Approximate values from a learned model (not calculations):

- Ga4InAs5 in R3m, As vacancy, in the growth that favours it most: ML-r2SCAN+rVV10 with HSE06 band edges (remark: further charges may be stable) formation energy for E$_F$ in the middle of the band gap 1.87 eV